Surrogate-model predictions

- polar orthorhombic HfO2, complex of substitutional Lu on the Hf sublattice and a C_i interstitial: estimated HSE06 reaction energy gain for Lu_Hf(-1) + C_i(-2) → Lu_Hf–C_i(-3) -0.07 eV
- ZrO2, C(i) carrying total charge 0, monoclinic: ML-predicted r2SCAN migration barrier 2 eV
- rutile SnO2 (space group P42/mnm), Ag_Sn-S_O complex: ML-HSE06 (remark: shallow levels aren't counted) transition level below conduction band (+3/+2) 1.37 eV
- rhombohedral YOF, Ta in interstitial configuration [0]: surrogate r2SCAN migration barrier 1.69 eV
- wurtzite AlN, As on the N site paired with C substituting for N: ML-HSE06 binding energy for all-neutral constituents 0.74 eV
- HfZrO4 (space group Pc), Re on Zr's site next to Ta on Zr's site, an ordered alloy: ML-estimated HSE06 (remark: shallow levels aren't counted) charge transition level (0/-1) below the conduction band minimum 0.9 eV
- wurtzite ZnO, Mg on Zn's site next to interstitial Cl: estimated HSE06 binding energy (positive if they attract) (Mg_Zn(0) + Cl_i(+1) → Mg_Zn–Cl_i(+1)) 0.13 eV
- 4H-SiC, Ti interstitial carrying total charge +4: surrogate HSE06 diffusion barrier 2.38 eV
- wurtzite GaN (space group P63mc), Sn on Ga's site next to interstitial Li: surrogate HSE06 (remark: shallow levels aren't counted) ε(+2/0) − E_V 3.04 eV
- alpha-Al2O3 (space group R-3c), complex of Sc at a site normally held by Al and the As-on-Al substitution at nearest-neighbour separation: surrogate HSE06 (remark: shallow levels aren't counted) thermodynamic charge transition level (+2/0) from the valence band 3.81 eV
- low quartz (SiO2), single Be atom replacing Si directly beside F at an interstitial site: ML-estimated HSE06 binding energy for all-neutral constituents 1.95 eV
- ZrSiO4 (space group I41/amd), substitutional Cd on the Si sublattice paired with Te on the O site: ML-predicted HSE06 (remark: shallow levels aren't counted) transition level above valence band (0/-1) 2.71 eV
- bixbyite Y2O3, Hf occupying one Y site next to Nb substituting for Y: ML-estimated HSE06 (remark: shallow levels aren't counted) E(+3/+2) − E_VBM 3.31 eV
- cubic diamond (C), 1NN complex of the C interstitial with an interstitial K atom: ML-estimated HSE06 E_B (neutral) 4.23 eV
- periclase (MgO), interstitial Mn paired with one La atom in place of a host Mg atom at nearest-neighbour distance: ML-predicted HSE06 (remark: shallow levels aren't counted) charge transition level (+3/+2) below the conduction band minimum 3.95 eV
- cubic BN, complex of Cl on the N site and an In_B substitution: ML-HSE06 association energy for Cl_N(+2) + In_B(0) → Cl_N–In_B(+2) 0.07 eV
- CuAu-I ordered InGaAs2 (space group P-4m2), lithium interstitial beside substitutional strontium on the indium sublattice, an ordered alloy: ML-HSE06 binding energy at E_F = the valence band's top 0.4 eV
- zinc-blende GaAs, Si_As substitution next to a N_i interstitial: surrogate HSE06 binding energy (Fermi level at the conduction band's bottom) -0.12 eV
- ZnTe (space group F-43m), Mn_i, q = +1, zinc-blende: surrogate r2SCAN energy barrier for diffusion (excluding formation) 0.45 eV
- zinc-blende CdTe, Hf(i) in charge state +2: surrogate r2SCAN rate-limiting migration barrier 1.21 eV
- GeO2 (space group P3121), interstitial carbon diffusion, α-quartz, charge 0: ML-r2SCAN kinetic barrier to long-range diffusion 2.27 eV
- Ga2O3 (space group C2/m), Na migration by the vacancy mechanism, β-phase, on Ga's site, paired with a vacancy of Ga, charge -5: ML-r2SCAN migration enthalpy 1.97 eV
- cubic CaF2, nearest-neighbour configuration of the As_Ca substitutional defect and the K_i defect: ML-estimated HSE06 charge-neutral pair binding energy 4.71 eV
- fluorite CeO2, calcium on the cerium site paired with the cerium vacancy: ML-estimated HSE06 (remark: shallow levels aren't counted) (-3/-4) level measured from the valence band maximum 1.68 eV